Machine-learning estimates, not calculations

At the ML-estimated r2SCAN+rVV10 level, Cr(110) on BeAl2O4(100) (olivine structure) (remark: this method failed a lab check: a work of adhesion's change between two substrates) shows an ideal work of separation of 1.8 J/m². At the ML-estimated r2SCAN+rVV10 level, P3121 Se(10-10) on F-43m InAs(111)A shows an ideal work of separation of 0.8 J/m².